Surrogate-model predictions for possibly hypothetical materials (not simulated directly):

[ML-r2SCAN with HSE06 band edges] Au2Pb on a GaN(10-10) substrate (remark: this method failed a lab check): electron barrier = 1.21 eV
[ML-RPBE] PdEuAsF(001) surface [#129]: adsorption energy of C by RPBE = 4.18 eV